Machine-learning estimates, not calculations

At the ML-estimated hybrid DFT (HSE06) level, a defect pair of Hf-site Be and Hf-site P (Be_Hf–P_Hf) in m-HfO₂ shows an association energy (Fermi level at the conduction band minimum, energy cost of separating the pair) of -0.48 eV.